Estimated by a model fitted to DFT

- Nb3Al2C (100)/ScNi2 (100) stack: ML-predicted r²SCAN+rVV10 work of separation 4.17 J/m²
- IrGe4 (10-11)/HfRu (110) stack: ML-predicted r²SCAN+rVV10 work of separation 3.25 J/m²
- Hf5Al3N (0001)/tantalum disilicide (0001) stack: ML-predicted r²SCAN+rVV10 work of separation 3.86 J/m²
- vanadium (110) on top of tantalum pentoxide (110): ML-predicted r²SCAN+rVV10 (remark: this method failed a lab check: a work of adhesion's change between two substrates) work of separation 2.49 J/m²
- titanium digermanide (001)/lithium (111) stack: ML-predicted r²SCAN+rVV10 work of separation 1.76 J/m²
- Fd-3m LaRu2(110) on Fm-3m YB12(110): ML-predicted r²SCAN+rVV10 work of separation 4.73 J/m²
- iridium oxide (101)/body-centered cubic tungsten (110) stack: ML-predicted r²SCAN+rVV10 work of separation 4.88 J/m²
- LaMg2 (111)/magnesium silicide (110) stack: ML-predicted r²SCAN+rVV10 (remark: this method failed a lab check: work of separation) work of separation 1.64 J/m²